Estimates, from a fitted model

Columns: ML-estimated band gap [electron volts]; ML-estimated energy of formation [eV/atom]; ML-estimated low-frequency dielectric constant; ML-estimated average volume per atom [Å³]
Ag2ZrTe2.9Se0.1 = 0.44, -0.58, 27.3, 27
In3CdSBr4Cl2 = 2.68, -0.99, 14.3, 29
ErP2AuO8 = 3.00, -2.42, 7.3, 13.1
H10SiC18F5 = 2.26, -0.29, 3.66, 11.3
Ag0.01Al2S2.67Se0.33 = 3.67, -1.34, 9.4, 20
InNaGeS4 = 2.98, -0.82, 8.8, 25
PbRb4Cl6 = 4.30, -1.92, 8.4, 34
TaCa2NdO6 = 4.50, -3.46, 26.8, 13.6